Estimates for ideal, clean interfaces

Task: estimate the ML-r2SCAN+rVV10 result for the Fe(110)/bismite-structured Bi2O3(010) interface (remark: this method failed a lab check: a work of adhesion's change between two substrates).
Answer: work of interfacial separation per unit area 1.3 J m⁻²